{"compound": "tetragonal bismuth oxyfluoride (001) with a C49 hafnium digermanide (010) overlayer", "method": "ML-r²SCAN+rVV10 with HSE06 band edges", "remark": "this method failed a lab check", "electron barrier [eV]": 0.3}
{"compound": "4H-CdBr2 (0001) [4H polytype] with a B1 neodymium monosulfide (100) overlayer", "method": "ML-r²SCAN+rVV10 with HSE06 band edges", "remark": "this method failed a lab check; 4f levels left out", "electron barrier [eV]": 0.0}
{"compound": "rhombohedral GST124 (0001) with a cubic lanthanum tristannide (111) overlayer", "method": "ML-r²SCAN+rVV10 with HSE06 band edges", "remark": "this method failed a lab check", "electron barrier [eV]": -0.2}
{"compound": "P63/mmc AuSn(0001) on P4/nmm PbBrF(001)", "method": "ML-r²SCAN+rVV10 with HSE06 band edges", "remark": "this method failed a lab check", "electron barrier [eV]": 0.3}
{"compound": "Pnma Ni2Si(100) on Pna21 ZnSiN2(010), fit 2", "method": "ML-r²SCAN+rVV10 with HSE06 band edges", "remark": "this method failed a lab check", "electron barrier [eV]": 2.5}
{"compound": "monoclinic yttrium orthosilicate (10-1) with a face-centered cubic gold (111) overlayer", "method": "ML-r²SCAN+rVV10 with HSE06 band edges", "remark": "this method failed a lab check", "electron barrier [eV]": 3.3}
{"compound": "monoclinic hafnium trisulfide (001) with a tetragonal PdHg (110) overlayer", "method": "ML-r²SCAN+rVV10 with HSE06 band edges", "remark": "this method failed a lab check", "electron barrier [eV]": 0.2}
{"compound": "cubic strontium sulfide (100) with a tetragonal Y2BiO2 (101) overlayer", "method": "ML-r²SCAN+rVV10 with HSE06 band edges", "remark": "this method failed a lab check", "electron barrier [eV]": 0.9}
{"compound": "hexagonal chromium disilicide (10-10) with a cubic cobalt disilicide (111) overlayer", "method": "ML-r²SCAN+rVV10 with HSE06 band edges", "remark": "this method failed a lab check", "electron barrier [eV]": 1.1}
{"compound": "cubic calcium telluride (100) with a cubic LuPd (111) overlayer", "method": "ML-r²SCAN+rVV10 with HSE06 band edges", "remark": "this method failed a lab check", "electron barrier [eV]": 0.5}
{"compound": "tetragonal zinc germanium arsenide (110) with a cubic iron (110) overlayer", "method": "ML-r²SCAN+rVV10 with HSE06 band edges", "remark": "this method failed a lab check", "electron barrier [eV]": 0.4}
{"compound": "rhombohedral lanthanum aluminate (01-12) with an orthorhombic FeAl6 (111) overlayer", "method": "ML-r²SCAN+rVV10 with HSE06 band edges", "remark": "this method failed a lab check", "electron barrier [eV]": 1.8}
{"compound": "tetragonal Ba2OTe (001) with a hexagonal Ru2B3 (10-12) overlayer", "method": "ML-r²SCAN+rVV10 with HSE06 band edges", "remark": "this method failed a lab check", "electron barrier [eV]": 0.7}
{"compound": "rhombohedral Y6WO12 (10-11) with a hexagonal hafnium (0001) overlayer", "method": "ML-r²SCAN+rVV10 with HSE06 band edges", "remark": "this method failed a lab check", "electron barrier [eV]": 0.3}
{"compound": "orthorhombic Ba2ZnAs2 (010) with a MgCu2-type YPt2 (111) overlayer", "method": "ML-r²SCAN+rVV10 with HSE06 band edges", "remark": "this method failed a lab check", "electron barrier [eV]": 0.3}
{"compound": "orthorhombic HfGeTe4 (010) with a hexagonal molybdenum mononitride (11-20) overlayer", "method": "ML-r²SCAN+rVV10 with HSE06 band edges", "remark": "this method failed a lab check", "electron barrier [eV]": 0.3}